A machine-learned model estimated all of the following values to approximate the stated functional; they are not calculations or measurements. Some random noise has been added.

Here the vacancy-dopant cluster binding energy (amount by which the neutral cluster lies below all its isolated neutral parts) for the vacancy-dopant cluster InMg3V in α-Ge is given by surrogate HSE06 hybrid DFT as 4.5 eV.
For reference, the surrogate r2SCAN meta-GGA segregation energy (negative when the best interface site is more stable than a site inside the semiconductor) for the Pt2Ge (Fe2P type)/Si(100) heterointerface hosting zinc at a site normally held by Si (remark: an idealized interface) is -1.84 eV.
The surrogate r2SCAN meta-GGA result for the interfacial dopant segregation energy of the bismuth-on-Ge substitution sitting between the ScSb (relaxed from COD 1527139) film and the Ge(100) surface (remark: an idealized interface) is -1.2 eV.
If surrogate r2SCAN meta-GGA is used for In(101) on MoB2(10-14) with 1.2e15 atoms/cm² of titanium trapped beneath the film (remark: not checked against measurements), the resulting impurity-modified work of separation is about 2.8 J/m2.
Property: interfacial work of separation (both surfaces relaxed, impurity retained by the one that binds it more strongly); system: CuZn(110) on La2O3(0001) with an amount of carbon equivalent to 0.62 ML between them (remark: not checked against measurements); surrogate r2SCAN meta-GGA value: 0.2 J/m2.
Property: segregation energy (minimum dopant energy over interface sites minus its energy within the semiconductor); system: the Zr_i defect located at the Si(100)/amorphous Al2O3 boundary (remark: an idealized interface; a learned potential made the glass); surrogate r2SCAN meta-GGA value: about -2.1 eV.
Density functional theory with surrogate HSE06 hybrid DFT puts the binding energy (positive if they attract) (between neutral defects) for a silver substitutional on germanium neighboring a silver interstitial in zinc blende Si₀.₅Ge₀.₅ (F4̄3m, #216, alloy with ordered site occupancy) at 1.9 eV.
The surrogate HSE06 hybrid DFT result for the binding energy for neutral pair from neutral constituents (energy released on pairing) of the F_Si-W_Ge complex in zinc-blende SiGe (ordered alloy phase) is about 2.07 eV.
Our surrogate HSE06 hybrid DFT estimate of the cumulative binding energy for a single Be3NV defect in silicon-I (remark: all defects neutral) is 6.34 eV.
For an extra nitrogen atom between lattice sites in the interfacial region of HfMo2 (relaxed from COD 1522747)/Si(100) (remark: an idealized interface), the segregation energy per atom (most stable interface position minus a position inside the semiconductor) at the surrogate r2SCAN meta-GGA level of theory is about -1.3 eV.
Here the interstitial trapping energy for a single SeV defect in diamond-cubic Ge (Fd-3m) after capturing interstitial tantalum (remark: all defects neutral) is given by surrogate HSE06 hybrid DFT as 2.9 eV.
What does surrogate HSE06 hybrid DFT give for the total neutral-cluster binding energy of a complex of one vacancy and one N and two Al on adjoining lattice sites in Si-I? 4.30 eV.
For the B-Cr pair (B(Be)–Cr(i)) in wurtzite beryllium oxide (P6_3mc, hexagonal), the binding energy of the complex for neutral pair from neutral constituents (> 0 is attractive) expected from surrogate HSE06 hybrid DFT is 0.95 eV.
The surrogate r2SCAN+rVV10 data give the film-substrate work of separation (including relaxation, with the impurity remaining on the surface where it is more stable) for a layer of Be(0001) on a substrate of Ti-terminated TiB2(0001) with nitrogen at a dose of 4.7e14 cm^-2 sandwiched between them (remark: this method has passed no lab check, and failed one on pairs that react) as 4.15 J/m2.
